PbGa2S4 (space group Cccm)
functional: ML-r²SCAN
optical dielectric constant: 6.74

InP0.625As0.375–AlSb0.6875As0.3125 heterointerface, pseudomorphic on GaSb(001)
functional: ML-HSE06 + SOC
remark: this method failed a lab check
valence band discontinuity ΔEv (positive if higher in InAs0.375P0.625): -0.23 eV

orthorhombic MgCaBaTe3 (space group No. 63)
functional: ML-r²SCAN+rVV10
CBM effective mass: 0.43 mₑ

hexagonal Cs3OBr (space group No. 194)
functional: ML-HSE
predicted energy gap: 2.60 eV

hexagonal lanthanum metal (space group No. 194), dilute Mn dopant
functional: ML-r²SCAN
heat of solution with respect to the pure elemental solute: 0.63 eV

tetragonal NiSc2O4 (space group No. 138), (001)-oriented surface, from the bulk band edges
functional: ML-r²SCAN+U
valence band maximum below the vacuum level: 5.01 eV

As24Sb35Te41 glass
functional: ML-r²SCAN+D3
remark: a learned potential made the glass
formation energy: 0.04 eV per atom

monoclinic InAgSi2O6 (space group No. 15)
functional: ML-r²SCAN
electronic part of the relative permittivity at the r²SCAN level: 3.24